Estimates, from a fitted model

For each compound: ML-estimated volume per atom [Å³]; ML-estimated coefficient of thermal conductivity [W m⁻¹ K⁻¹]; ML-estimated characteristic Debye temperature [K]
F6InSb = 15.61 1.2 195
Ba2CoClO3 = 18.13 1.6 273
KZn3V3H8O15 = 10.81 1.7 385
Cu4K9Cs2Ge3F31 = 15.71 1.3 278
Zn0.2Mg0.8Ga2O4 = 10.25 9 597
MnCs2Cl6 = 29.1 0.73 142
Na2NiH10Cr2O13 = 10.12 1.7 398
Sr2CdS6Sn2O = 25.1 0.9 236
Tl2Eu3Te4 = 35.3 0.8 144
FeCsSi2O6 = 15.24 3.1 392
Ho2Ca3As4 = 25.3 2.0 286
Zr3Ho2HfO11 = 12.52 1.7 504
NaLa2Ti2W2O5 = 14.34 2.0 358
Zr5Ag0.5Cu0.5Sn3 = 21.2 7.0 312
AlLi3Te3 = 26.7 1.9 208
Gd4MgNi0.85Pt0.15 = 27.5 1.5 186